Machine-learning estimates, not calculations

Task: estimate the estimated r2SCAN result for interstitial Lu diffusion in Al2O3 in R-3c (corundum, charge +1).
Answer: hopping barrier for long-range diffusion 2.48 eV

Task: estimate the ML-HSE06 result for Mo substituting for Ga and the Ga vacancy on neighbouring sites in β-Ga2O3 in C2/m (remark: shallow levels aren't counted).
Answer: location of ε(+2/+1) above the valence band edge 0.95 eV

Task: estimate the surrogate HSE06 result for a complex of Mn in place of one Hf atom and a Sn atom occupying a Hf site in o-HfO2 in Pca21.
Answer: binding energy (positive if they attract) (Mn_Hf(-2) + Sn_Hf(0) → Mn_Hf–Sn_Hf(-2)) 0.11 eV

Task: estimate the surrogate r2SCAN result for the Fe_Si–V_Si complex in the 0 charge state in SiC (3C).
Answer: migration barrier 4.75 eV

Task: estimate the ML-HSE06 result for the Ca_Ga-Nb_Ga pair in wurtzite GaN (remark: shallow levels aren't counted).
Answer: +1/0 ionization level above the VBM 2.61 eV